Approximate values: calculated results with some random noise added.

Approximate HSE06 puts the binding energy of the complex (positive = bound) for neutral pair from neutral constituents for a N–Sn defect pair (N_O–Sn_In) in indium gallium zinc oxide (P2/m, an ordered alloy) at 1.2 eV.
At the approximate HSE06 level, the binding energy of the complex (positive = bound) for neutral pair from neutral constituents for a La–La defect pair (La_Sr–La_Sr) in antiferrodistortive strontium titanium oxide (remark: sensitive to the host's soft mode; the perfect host can distort, which the reference lacks) is about -0.64 eV.
Result for a Nb–Sr defect pair (Nb_Zr–Sr_Zr) in baddeleyite (zirconium oxide) (remark: the host may rearrange around Sr_Zr(0)), approximate HSE06 level, binding energy of the complex (positive = bound) for neutral pair from neutral constituents: 2.9 eV.
In approximate HSE06, the binding energy of the complex (positive = bound) for neutral pair from neutral constituents associated with a Ge–Pt defect pair (Ge_Si–Pt_Si) in elemental silicon is about 0.15 eV.
For Cl on O's site next to N on O's site in Cu2O (Pn-3m) (remark: Cl_O–N_O can rearrange into a lower defect), the approximate HSE06 binding energy of the complex (positive = bound) for neutral pair from neutral constituents is 1.90 eV.
In approximate HSE06, the binding energy of the complex (positive = bound) for neutral pair from neutral constituents associated with Cd on Ga's site next to Mg on Ga's site in zinc-blende GaP (F-43m) is about 0.06 eV.
For the binding energy of the complex (positive = bound) for neutral pair from neutral constituents of a Li–Y defect pair (Li_Al–Y_Al) in aluminium nitride, approximate HSE06 yields about 0.07 eV.
Result for F on O's site next to Y on Hf's site in HfSiO4 (I41/amd), approximate HSE06 level, binding energy of the complex (positive = bound) for neutral pair from neutral constituents: about 6.72 eV.
Property: binding energy of the complex (positive = bound) for neutral pair from neutral constituents; system: C on As's site next to Zn on Ga's site in zinc-blende GaAs (F-43m); approximate HSE06 value: about -0.94 eV.
With approximate HSE06, the binding energy of the complex (positive = bound) for neutral pair from neutral constituents for a Ti–Zr defect pair (Ti_Hf–Zr_Hf) in hafnium dioxide (Pca2₁) is 0.35 eV.
The approximate HSE06 data give the binding energy of the complex (positive = bound) for neutral pair from neutral constituents for a Cl–Si defect pair (Cl_O–Si_Ga) in monoclinic gallia as -1.23 eV.
For Al on B's site next to Al on B's site in h-BN (P63/mmc) (remark: Al_B–Al_B(0) has rearranged away from the named sites), the approximate HSE06 binding energy of the complex (positive = bound) for neutral pair from neutral constituents is about 0.3 eV.
According to approximate HSE06, the binding energy of the complex (positive = bound) for neutral pair from neutral constituents for an O–N defect pair (O_C–Nᵢ) in 4H-carborundum (P6₃mc) (remark: O_C–N_i(0) can rearrange into a lower defect; O_C–N_i can rearrange into a lower defect; N_i can rearrange into a lower defect) equals about 3.59 eV.
The predicted binding energy of the complex (positive = bound) for neutral pair from neutral constituents for a Ca–Li defect pair (Ca_Hf–Liᵢ) in monoclinic hafnium dioxide (P2₁/c) (remark: the host may rearrange around Ca_Hf(0)), using approximate HSE06, is about 4.48 eV.
If you need the binding energy of the complex (positive = bound) for neutral pair from neutral constituents for a vacancy–H defect pair (V_Sn–Hᵢ) in tetragonal tin(II) oxide, approximate HSE06 gives about 1.9 eV.
Within approximate HSE06, the binding energy of the complex (positive = bound) for neutral pair from neutral constituents for an Y–Y defect pair (Y_Hf–Y_Hf) in ordered Hf₀.₅Zr₀.₅O₂ (Pc, an ordered alloy) comes to 0.2 eV.
